Predictions of a model fitted to DFT (not simulated directly):

With ML-DFT-r2SCAN, we obtain for KMg(CO3)F (P-6m2) an ε(0) of 6.24.
Calculations on CuZnScSe3 (R3m) with ML-DFT-r2SCAN yield an incompressibility of 71 GPa.
Calculations on SrSc2S4 (P63/mcm) with ML-DFT-r2SCAN yield a CBM effective mass of 0.78 m0.
Calculations on the KTaO3/Ba0.5Ca0.5Hf0.75Ge0.25O3 heterojunction, coherently strained to (001)-oriented LaAlO3 with an ML model of a dielectric-dependent hybrid with spin–orbit coupling (remark: this method failed a lab check) yield a valence band offset ΔEv (positive if lower in Ba0.5Ca0.5Hf0.75Ge0.25O3) of -0.08 eV.
Calculations on Hf4Ni3Rh (Pmm2) with ML-DFT-r2SCAN yield an estimated band-gap energy of 0.00 eV.
With ML-r2SCAN+rVV10 with HSE06 band edges, we obtain for Pt(111) on CuAlO2(01−12) (delafossite structure) an Ec − EF at the interface of 2.21 eV.
Calculations on SiYBON glass (30.2 at.% Si, 6.3 at.% Y, 2.7 at.% B, 34.7 at.% O and 26.1 at.% N) with ML-r2SCAN+rVV10 (remark: a learned potential made the glass) yield a formation energy per atom of -2.19 eV per atom.
Calculations on SrYMgTaO6 (P21) with ML-DFT-r2SCAN yield a modulus of elasticity in shear of 87 GPa.
Calculations on TaTi3 (Cmmm) with ML-DFT-r2SCAN yield an estimated band-gap energy of 0.00 eV.
Calculations on glassy Ni–W–B (77 at.% Ni, 11 at.% W and 12 at.% B) with ML-DFT-r2SCAN (remark: a learned potential made the glass) yield a formation energy per atom of 0.03 eV per atom.
With ML-r2SCAN, quasi-harmonic to first order, we obtain for LaCrSO6 (P-31c) a r2SCAN-calculated average linear thermal expansivity at room temperature of 4.1 10⁻⁶/K.
With ML-r2SCAN+D3, we obtain for Ge–As–Sb–Se glass (12 at.% Ge, 10 at.% As, 13 at.% Sb and 65 at.% Se) (remark: a learned potential made the glass) an estimated E_gap (excl. tail states) of 1.69 eV.